Q: What does ML-r²SCAN give for Zr16ZnGa3Co3Ni (F-43m)?
A: The fraction of incident sunlight absorbed by an opaque specimen is 40 %.

Task: estimate the ML-r²SCAN result for InY₂Ge₃ (Cmmm).
Answer: fraction of incident sunlight absorbed by an opaque specimen 36 %

Q: What does ML-r²SCAN give for Re20Al3B6 (Fm-3m)?
A: The fraction of incident sunlight absorbed by an opaque specimen is 39 %.

Q: What does ML-r²SCAN give for AuNiPt (P4/nmm)?
A: The fraction of incident sunlight absorbed by an opaque specimen is 27 %.

Q: What does ML-r²SCAN give for Sn₃YLa₁₂ (P312)?
A: The fraction of incident sunlight absorbed by an opaque specimen is 35 %.

Q: What does ML-r²SCAN give for Fe₆V₂Sc₃Si₂Ge₂ (I4̄)?
A: The fraction of incident sunlight absorbed by an opaque specimen is 44 %.

Q: What does ML-r²SCAN give for Fe14Ir3PdRh2 (P4/mmm)?
A: The fraction of incident sunlight absorbed by an opaque specimen is 39 %.

Task: estimate the ML-r²SCAN+rVV10 result for barium zirconium selenide (BaZrSe₃) (P6₃/mmc).
Answer: fraction of incident sunlight absorbed by an opaque specimen 70 %

Q: What does ML-r²SCAN give for Ta₂EuCaN₄ (C2)?
A: The fraction of incident sunlight absorbed by an opaque specimen is 64 %.

Task: estimate the ML-r²SCAN result for Mg2Pd3Ga (Cmmm).
Answer: fraction of incident sunlight absorbed by an opaque specimen 26 %

Q: What does ML-r²SCAN give for Al₃RhMg (Pnma)?
A: The fraction of incident sunlight absorbed by an opaque specimen is 32 %.

Task: estimate the ML-r²SCAN result for W₂SrB₂C (P4/mmm).
Answer: fraction of incident sunlight absorbed by an opaque specimen 50 %

Q: What does ML-r²SCAN give for Li₄Nb₂Y (I4/mmm)?
A: The fraction of incident sunlight absorbed by an opaque specimen is 38 %.

Task: estimate the ML-r²SCAN result for PtLaSr₂O₆ (Cc).
Answer: fraction of incident sunlight absorbed by an opaque specimen 85 %

Q: What does ML-r²SCAN give for RuMnNb₂ (Cc)?
A: The fraction of incident sunlight absorbed by an opaque specimen is 37 %.

Task: estimate the ML-r²SCAN result for Pt₃PdFe₂Sc₃Mg₂ (Pnma).
Answer: fraction of incident sunlight absorbed by an opaque specimen 40 %

Task: estimate the ML-r²SCAN result for ordered Ta₀.₅Nb₀.₅Ni₃ (P4/mmm).
Answer: fraction of incident sunlight absorbed by an opaque specimen 39 %

Task: estimate the ML-r²SCAN result for AlIrNb (P2).
Answer: fraction of incident sunlight absorbed by an opaque specimen 44 %

Q: What does ML-r²SCAN give for Au₂Pd₈Y (C2/m)?
A: The fraction of incident sunlight absorbed by an opaque specimen is 37 %.

Q: What does ML-r²SCAN give for Ti₃B₃Te₁₂Pd₂ (R3̄)?
A: The fraction of incident sunlight absorbed by an opaque specimen is 56 %.

Q: What does ML-r²SCAN give for Ag2PdGa6 (C2/m)?
A: The fraction of incident sunlight absorbed by an opaque specimen is 25 %.

Q: What does ML-r²SCAN give for LuMnPb2 (P21)?
A: The fraction of incident sunlight absorbed by an opaque specimen is 39 %.

Q: What does ML-r²SCAN give for Sn₂Hf (Pnnm)?
A: The fraction of incident sunlight absorbed by an opaque specimen is 42 %.

Q: What does ML-r²SCAN give for TiScGeC (Amm2)?
A: The fraction of incident sunlight absorbed by an opaque specimen is 48 %.